These calculated values have been blurred a little, so none is exact.

The approximate r2SCAN value of the energy barrier for migration within the (0 0 1) plane for Cl_i diffusion in 4H-silicon carbide (q=-1) is about 1.58 eV.
Question: For YSe/GaAs(110) (remark: this method failed its lab check), what is the barrier height ΦBn in approximate r2SCAN with HSE06 band edges? Answer: 1.2 eV.
In the approximate HSE06 description of the interface of germanium grown on (110) silicon, the valence-band edge of Ge above that of Si is 0.82 eV.
For B on C's site next to interstitial C in 4H-SiC (P63mc) (remark: B_C–C_i(+1) has rearranged away from the named sites), the approximate r2SCAN binding energy for (B_C–C_i)⁺¹ from B_C⁻¹ + C_i⁺² (> 0 is attractive) is about 3.34 eV.
For the (F_O + v_Si) complex in quartz (silica) (P3_221) (remark: v_Si(-3) may not be converged), the binding energy for (F_O–v_Si)⁻² from F_O⁺¹ + v_Si⁻³ (> 0 is attractive) expected from approximate r2SCAN is about 5.88 eV.
Applied to Fm-3m Al(100) on Pm-3m MgPd(100), approximate r2SCAN+rVV10 gives the work of separation (WoS) as about 3.44 J/m^2.
In approximate HSE06, the (+1/+2) thermodynamic transition level below the conduction band edge associated with the (Y_Zr + v_O) complex in monoclinic ordered Hf0.5Zr0.5O2 (Pc, ordered mixed crystal) is 4.94 eV.
Q: What is the approximate r2SCAN Em along [0 1 0] for Ar_i diffusion in β-gallium oxide (q=0)? A: 0.48 eV.
[approximate r2SCAN] The metastable (+3/+4) thermodynamic transition level above the valence band edge for the (N_O + v_O) complex in monoclinic IGZO (P2/m, ordered mixed crystal) (remark: the host may rearrange around N_O–v_O(+4); N_O–v_O(+4) may not be converged) is about 0.4 eV.
With approximate HSE06, the Em (3D) for Sn_i diffusion in rhombohedral lithium tantalate (q=+4) (remark: In r2SCAN the search met a form with two or more host atoms on other elements' sites, 2.0 eV under the path's top) is about 3.82 eV.
Here the work of separation (WoS) for P63/mmc Hf2S(0001) on P-6m2 WN(10-10) is given by approximate r2SCAN+rVV10 as 4.70 J/m^2.
Going by approximate HSE06, the (-2/+1) thermodynamic transition level below the conduction band edge for the (F_O + v_Al) complex in rhombohedral lanthanum aluminate (R-3c) (remark: the host may rearrange around F_O–v_Al(+1)) should be about 3.76 eV.
Here the dopant energy at the interface relative to that in bulk Si0.25Ge0.75 for Ge on (001)-oriented Si0.25Ge0.75 with Al occupying Ge or Si lattice sites at the interface (2D concentration of 1.59×10¹⁴ atoms per cm²) (remark: the alloy is an ordered stand-in) is given by approximate HSE06 as about -0.12 eV.
For Zn migration by the vacancy mechanism in MgO (Fm-3m, rock-salt, on Mg's site, paired with a vacancy of Mg, charge -2) (remark: 1 of the search's elastic bands or relaxations gave no result, which could hide a lower path), the Em (3D) expected from approximate HSE06 is 2.21 eV.
For a system consisting of the β-Al0.75In0.5Ga0.75O3/β-Ga1.75Al0.25O3 interface on β-Ga2O3(010), the approximate dielectric-dependent hybrid + SOC conduction-band edge of β-Al0.25Ga1.75O3 above that of β-Al0.75In0.5Ga0.75O3 is about 0.63 eV.
